Machine-learning estimates, not calculations

ML-predicted r2SCAN+rVV10 predicts that cubic PtAl (110)/fcc Rh (110) has a separation work of 4.7 J/m². ML-predicted r2SCAN+rVV10 predicts that trigonal BaMg₂Bi₂ (0001)/α-Cr₂O₃ (0001) has a separation work of 2.5 J/m².